This document contains no calculations or measurements, only machine-learned estimates of what each named method would give. Some random noise has been added.

In this work, the pair binding energy (neutral charge states, negative if unbound) for the nearest-neighbour configuration of Mo at a site normally held by W and an added Al atom on top of the layer in WS2 monolayer at the surrogate HSE level is 1.9 eV.
For the binding energy (positive if they attract) (between neutral defects) for the Nbᵢ–Crᵢ complex in beta-Ga₂O₃, the surrogate HSE value is 1.06 eV.
Surrogate HSE binding energy (positive if they attract) (between neutral defects) for a Va_{P}-N_{P} pair in gallium monophosphide: 0.6 eV.
Q: What is the surrogate HSE E_b (energy cost of separating the pair) for neutral pair from neutral constituents for bismuth incorporated on the silicon sublattice adjacent to a ruthenium interstitial defect (Bi_Si–Ru_i) in 4H-SiC? A: 0.19 eV.
For reference, the surrogate HSE binding energy (positive if they attract) (between neutral defects) for a Pd substitutional on Sr complexed with a Sc interstitial defect in tetragonal SrTiO3 (I4/mcm, No. 140) is 4.6 eV.
Density functional theory with surrogate HSE puts the E<sub>bind</sub> for neutral defects (positive means attraction) for Mn on Hf's site next to interstitial Ti in HfZrO4 (Pc, an ordered alloy) at 6.8 eV.
Going by surrogate HSE, the binding energy (positive if they attract) (between neutral defects) for the complex formed by Zr in an interstitial position and Pd in an interstitial position (Zr_i–Pd_i) in cubic Sc2O3 should be about 1.53 eV.
For F in an interstitial position adjacent to Ti substituting for Be in bromellite (BeO), the E_bind for neutral defects (positive = bound) expected from surrogate HSE is 7.76 eV.
Q: What is the surrogate HSE pair binding energy (neutral defects, energy released on pairing) for a pair made of scandium at an interstitial site and a sulfur vacancy in tungstenite (tungsten(IV) sulfide) (#194)? A: 1.89 eV.
Within surrogate HSE, the binding energy (positive if they attract) (between neutral defects) for the Ni–S complex ($\mathrm{Ni_{Be}}$–$\mathrm{S_{i}}$) in wurtzite BeO comes to about 7.9 eV.
At the surrogate HSE level, the binding energy Eb for neutral pair from neutral constituents (energy cost of separating the pair) for B on Al's site next to S on N's site in wurtzite AlN (P63mc) is 2.5 eV.
The surrogate HSE association energy (neutral pair from neutral constituents, energy released on pairing) for the $\mathrm{V_{O}}$–$\mathrm{Pd_{i}}$ pair in HfO$_{2}$ (Pca2$_{1}$) is 3.5 eV.
Using surrogate HSE, we find that the Eb (positive = bound) for neutral defects for a vacancy of F next to Ga on Ca's site in CaF2 (Fm-3m) is 0.1 eV.
For a single vanadium atom replacing W as a nearest neighbour of the Sn-on-W substitution in WSe2 monolayer, the pair stabilization energy (energy saved by combining two neutral defects into a neutral complex) expected from surrogate HSE is about 0.44 eV.
Modelling the Cu_W–Ag_i complex in 2H-tungsten diselenide with surrogate HSE, one finds that the pairing energy for neutral pair from neutral constituents (energy released on pairing) is 1.3 eV.
At the surrogate HSE level, the pair binding energy for neutral defects (energy released on pairing) for a pair made of a C interstitial defect and a Ta interstitial defect in zircon (ZrSiO4) is 4.6 eV.
Surrogate HSE predicts the pairing energy (positive = bound) for neutral pair from neutral constituents for the $\mathrm{Si_{S}}$-$\mathrm{Li_{i}}$ complex in 2H-WS$_2$ (P6$_3$/mmc) to be 1.3 eV.
When a vacancy of Sn next to Sc on Sn's site in rutile SnO2 (P42/mnm) is treated with surrogate HSE, the binding energy (positive if they attract) (between neutral defects) is -0.2 eV.
